Estimated by a model fitted to DFT

P6/mmm SrPd5(0001) on Pm-3m TmTl(111) by estimated r²SCAN+rVV10 => ideal work of separation 4 J/m^2
Ti₂GaN(0001) (P6₃/mmc)/TiSe(101̄0) (P6₃/mmc) by estimated r²SCAN+rVV10 => ideal work of separation 2.8 J/m^2